Q: What does ML-r²SCAN give for TiTa2W5Sr (P4/nmm)?
A: The estimated band gap is 0.00 eV.

Task: estimate the ML-r²SCAN result for FeNiBa (I4mm).
Answer: estimated band gap 0.00 eV

Q: What does ML-r²SCAN give for CeAl9Fe8Cu (R32)?
A: The estimated band gap is 0.00 eV.

Task: estimate the ML-r²SCAN result for Y4Pt2In5 (P2/m).
Answer: estimated band gap 0.00 eV

Task: estimate the ML-r²SCAN result for NiPdZn4 (C2/m).
Answer: estimated band gap 0.00 eV

Q: What does ML-r²SCAN+U give for Pb3Cr2(PO4)4 (P2_1/c)?
A: The estimated band gap is 3.44 eV.

Task: estimate the ML-r²SCAN result for V3Lu12Si (P4/mmm).
Answer: estimated band gap 0.00 eV

Task: estimate the ML-r²SCAN result for Zr5PtW2N4 (Cmcm).
Answer: estimated band gap 0.00 eV

Task: estimate the ML-r²SCAN+U result for YCrF6 (R-3m).
Answer: estimated band gap 3.92 eV

Q: What does ML-r²SCAN+rVV10 give for TlPb2Cl5 (P2_1/c)?
A: The estimated band gap is 3.70 eV.

Q: What does ML-r²SCAN+rVV10 give for BaAuGaSe3 (P4cc)?
A: The estimated band gap is 1.50 eV.

Q: What does ML-r²SCAN+rVV10 give for C8H12CdN8O4 (P2_1/c)?
A: The estimated band gap is 4.21 eV.